Machine-learning estimates, not calculations

When P6/mmm MgB2(10-10) on R-3m KNdTe2(0001) is calculated with ML-r2SCAN+rVV10 (remark: this method failed a lab check: work of separation), the work per unit area to separate the interface into two free surfaces is 0.41 J/m².